Calculated results with some random noise added

bulk 2H-WSe2, nearest-neighbour configuration of Re at a site normally held by W and an empty Se lattice site / approximate HSE06 / transition level above valence band (0/-1): 1.06 eV
HfZrO4 (space group Pc), complex of Ta at a Hf site and an O vacancy, an ordered alloy / approximate HSE06 / thermodynamic -2/-3 level above the valence band: 5.56 eV
4H-SiC, vacancy on the C sublattice paired with a single Cl atom replacing C at nearest-neighbour distance / approximate HSE06 / thermodynamic charge transition level (+3/+2) from the valence band: 1.06 eV
α-Al2O3, Ca_Al-F_O pair / approximate HSE06 / (0/-2) level measured from the valence band maximum: 6.88 eV
m-HfO2, Ca_Hf-W_Hf pair / approximate HSE06 / thermodynamic charge transition level (0/-1) from the valence band: 3.1 eV
bixbyite Sc2O3, Zr on Sc's site / approximate HSE06 / position of the +1/-1 level above the VBM: 5.88 eV
wurtzite GaN (space group P63mc), single Li atom replacing Ga paired with Fe on the Ga sublattice at nearest-neighbour distance / approximate HSE06 / -1/-2 thermodynamic level (from VBM): 1.28 eV
bixbyite Y2O3, nearest-neighbour configuration of Si on the Y sublattice and the H interstitial / approximate HSE06 (remark: Si_Y–H_i(-2) has rearranged away from the named sites) / thermodynamic charge transition level (0/-2) from the valence band: 4.82 eV